Machine-learning estimates, not calculations

Q: What does surrogate HSE06 give for the Mn–C complex (Mn(i)–C(N)) in disilicon dinitride oxide (space group #36)?
A: The pairing energy (neutral defects, energy released on pairing) is 2.89 eV.

Task: estimate the surrogate HSE06 result for the Ca–Ba complex (Ca(Ga)–Ba(Ga)) in ZB gallium monoarsenide.
Answer: pairing energy (neutral defects, energy released on pairing) 0.67 eV

Q: What does surrogate HSE06 give for the Ti–Mo complex (Ti(Ga)–Mo(Ga)) in monoclinic gallium sesquioxide?
A: The pairing energy (Mo(Ga)⁺³ + Ti(Ga)⁺¹ ⇌ (Mo(Ga)–Ti(Ga))⁺⁴, energy released on pairing) is -1 eV.

Task: estimate the ML-estimated HSE06 result for La on In's site next to interstitial O in InGaZnO4 (space group P2/m) (an ordered alloy).
Answer: pairing energy (p-type limit, EF = Ev, energy released on pairing) 0.5 eV